Machine-learning estimates, not calculations

compound	method	remark	ideal work of separation [J/m²]
cubic NaF(100)/tetragonal InGaP2(112) [zincblende (110)] interface	surrogate r²SCAN+rVV10	-	0.32
Ca(001) on Zr-ended SrZrO3(010) (orthorhombic perovskite structure)	surrogate r²SCAN+rVV10	this method failed a lab check: a work of adhesion's change between two substrates	1.11
I4/mmm Pa(110) on P4/nmm TaMoN(001)	surrogate r²SCAN+rVV10	-	2.95
hexagonal MoC(10-11)/orthorhombic Ni2Ge(100) interface	surrogate r²SCAN+rVV10	-	3.92
orthorhombic CaTi2O4(001)/orthorhombic Ir2Si(001) interface	surrogate r²SCAN+rVV10	-	2.11
hexagonal Mg(10-11)/orthorhombic Ca2Si(001) interface	surrogate r²SCAN+rVV10	this method failed a lab check: work of separation	1.08
rhombohedral CuRhO2(10-14)/hexagonal BN(0001) interface	surrogate r²SCAN+rVV10	-	0.31
cubic TbHg(110)/orthorhombic Nb3B4(101) interface	surrogate r²SCAN+rVV10	-	3.15
trigonal TiTe2(0001)/tetragonal SnO2(110) interface	surrogate r²SCAN+rVV10	this method failed a lab check: work of separation	0.39
cubic SrMg(110)/orthorhombic PdGe(101) interface	surrogate r²SCAN+rVV10	-	2.05
cubic CoSi(110)/tetragonal FeNi(101) interface	surrogate r²SCAN+rVV10	-	3.68
Fm-3m BaF2(111) on Cmcm AgCuS(001)	surrogate r²SCAN+rVV10	-	0.56
rhombohedral Y2C(10-14)/1T-PtTe2(0001) interface	surrogate r²SCAN+rVV10	-	1.66
tetragonal CuInS2(101)/tetragonal Sr2ZnN2(110) interface	surrogate r²SCAN+rVV10	-	1.39
hexagonal Zr(0001)/CsCl-type LiTl(111) interface	surrogate r²SCAN+rVV10	-	2.05
fcc Pt(111)/cubic CdTe(110) interface	surrogate r²SCAN+rVV10	this method failed a lab check: work of separation	1.58
fcc Cu(100)/hcp Os(10-10) interface	surrogate r²SCAN+rVV10	-	4.16
tetragonal TiGa3(101)/tetragonal W2B(211) interface	surrogate r²SCAN+rVV10	-	4.03
β-TeO3(01-12)/triclinic HfZrO4(001) [baddeleyite (001)] interface	surrogate r²SCAN+rVV10	-	3.16
anti-ThCr2Si2-type La2BiO2(103)/tetragonal Pt3Ge(211) interface	surrogate r²SCAN+rVV10	-	1.8
P-3m1 PtSe2(0001) on I4/mcm TiSb2(110)	surrogate r²SCAN+rVV10	-	0.7
P63/mmc SrIn2P2(0001) on F-43m BeTe(111)B	surrogate r²SCAN+rVV10	-	0.88
K(110)/tungsten carbide-type TaN(10−10)	surrogate r²SCAN+rVV10	this method has passed no lab check, and failed one on pairs that react	1.19
cubic CoCr2O4(100)/cubic SnF3(100) interface	surrogate r²SCAN+rVV10	-	1.46
Li(110)/LaScO3(100)	surrogate r²SCAN+rVV10	this method failed a lab check: a work of adhesion's change between two substrates	1.19
β-BaO2H2(001)/hexagonal PrBr3(10-10) interface	surrogate r²SCAN+rVV10	-	0.41
δ-Ni2Si(101)/rhombohedral RbTmO2(10-11) interface	surrogate r²SCAN+rVV10	this method failed a lab check: work of separation	0.72
Pnma Nb2C(100) on P6/mmm NdGa2(10-11)	surrogate r²SCAN+rVV10	-	3.09
hexagonal Pd2Si(10-10)/cubic Li2Te(110) interface	surrogate r²SCAN+rVV10	this method failed a lab check: work of separation	1.13
P6222 TaGe2(10-11) on Pm-3m LaZn(100)	surrogate r²SCAN+rVV10	-	2.85
bcc Na(100)/ZrSi2-type HfGe2(001) interface	surrogate r²SCAN+rVV10	-	0.95
I4/mmm In(101) on I4/m Ti4O5(101)	surrogate r²SCAN+rVV10	-	2.25